Estimated by a model fitted to DFT

* CoGe2(201)/Ti3SiC2(0001) interface: estimated r²SCAN+rVV10 work per unit area to separate the interface into two free surfaces 4.5 J m⁻²
* YNi2(110)/MgTiO3(01-12) interface: estimated r²SCAN+rVV10 (remark: this method failed a lab check: work of separation) work per unit area to separate the interface into two free surfaces 1.7 J m⁻²
* Pnma PtSi(011) on Pnma K2SO4(100): estimated r²SCAN+rVV10 (remark: this method failed a lab check: work of separation) work per unit area to separate the interface into two free surfaces 0.6 J m⁻²
* Fm-3m Pt(111) on I-42m Cu2CdGeTe4(110): estimated r²SCAN+rVV10 (remark: this method failed a lab check: work of separation) work per unit area to separate the interface into two free surfaces 2 J m⁻²
* Cu(100)/ZrPtGe(001) interface: estimated r²SCAN+rVV10 work per unit area to separate the interface into two free surfaces 3.3 J m⁻²
* Sr2NBr(0001)/hexagonal ZnS(0001)B interface: estimated r²SCAN+rVV10 work per unit area to separate the interface into two free surfaces 0.3 J m⁻²
* AlP(110)/CaI2(0001) interface: estimated r²SCAN+rVV10 work per unit area to separate the interface into two free surfaces 0.2 J m⁻²
* Ti3InN(110)/AgAlO2(10-10) interface: estimated r²SCAN+rVV10 (remark: this method failed a lab check: work of separation) work per unit area to separate the interface into two free surfaces 3.4 J m⁻²
* CaZn2P2(0001)/rhombohedral MoS2(0001) interface: estimated r²SCAN+rVV10 work per unit area to separate the interface into two free surfaces 0.3 J m⁻²
* R-3m Cs2O(10-14) on P4/nmm LaCuOSe(102): estimated r²SCAN+rVV10 work per unit area to separate the interface into two free surfaces 0.7 J m⁻²
* CuAu(101) on Sc2Si2O7(110) (thortveitite structure): estimated r²SCAN+rVV10 (remark: this method failed a lab check: a work of adhesion's change between two substrates) reversible work per unit area to separate the interface into two free surfaces 0.7 J m⁻²
* Pd3Sn(100)/LuRh2(100) interface: estimated r²SCAN+rVV10 work per unit area to separate the interface into two free surfaces 3.9 J m⁻²
* PdGa(111)/hexagonal YSi2(11-20) interface: estimated r²SCAN+rVV10 work per unit area to separate the interface into two free surfaces 2.7 J m⁻²
* TiAl(101)/K2PdCl4(001) interface: estimated r²SCAN+rVV10 (remark: this method failed a lab check: work of separation) work per unit area to separate the interface into two free surfaces 1.7 J m⁻²
* film of Ca(001) on B-terminated aluminium diboride-structured YB2(0001): estimated r²SCAN+rVV10 (remark: this method has passed no lab check, and failed one on pairs that react) reversible work per unit area to separate the interface into two free surfaces 3.7 J m⁻²
* P63/mmc Mg(10-10) on Fm-3m SrO(100): estimated r²SCAN+rVV10 (remark: this method failed a lab check: work of separation) work per unit area to separate the interface into two free surfaces 0.6 J m⁻²